Calculated results with some random noise added

monoclinic HfO2, substitutional strontium on the hafnium sublattice beside indium replacing a hafnium atom; approximate HSE06 (remark: the host may rearrange around In_Hf–Sr_Hf(0); the host may rearrange around Sr_Hf(0)); binding energy, neutral complex from neutral partners: 0.98 eV
Si-I, complex of interstitial Fe and the Au-on-Si substitution at nearest-neighbour separation; approximate HSE06; binding energy (positive if they attract) (between neutral defects): 0.91 eV
4H-SiC (P63mc), Si vacancy beside a V_Si vacancy; approximate HSE06 (remark: v_Si–v_Si(-3) can rearrange into a lower defect; the host may rearrange around v_Si–v_Si(-3); v_Si can rearrange into a lower defect); energy lowering upon pairing, v_Si(-2) + v_Si(-1) → v_Si–v_Si(-3): -0.63 eV